Surrogate-model predictions

{"formula": "cubic YPt3 (100) on a cubic LaPd3 (100) substrate", "xc": "ML-estimated r2SCAN+rVV10", "work of separation per unit area [J m⁻²]": 4.16}
{"formula": "monoclinic MnPS3 (001) on a cubic CuI (110) substrate", "xc": "ML-estimated r2SCAN+rVV10", "work of separation per unit area [J m⁻²]": 0.19}
{"formula": "orthorhombic Ta5B6 (010) on an orthorhombic AuSn4 (010) substrate", "xc": "ML-estimated r2SCAN+rVV10", "work of separation per unit area [J m⁻²]": 2.16}
{"formula": "tetragonal NbP (101) on a cubic KCl (110) substrate", "xc": "ML-estimated r2SCAN+rVV10", "remark": "this method failed a lab check: work of separation", "work of separation per unit area [J m⁻²]": 0.53}